{"formula": "VN/AlGaN2(10-10) stack", "xc": "ML-r²SCAN", "interface energy [J/m²]": 1.49}
{"formula": "Zr2Pd/GaN(0001) stack", "xc": "ML-r²SCAN", "interface energy [J/m²]": -0.59}